formula; functional; remark; electron barrier from the first layer into the second [eV]
β-Al0.75Ga1.25O3/β-AlGaO3 heterojunction (substrate: β-Al1.25Ga0.75O3(010)); an ML model of a dielectric-dependent hybrid + SOC; this method failed a lab check; 0.33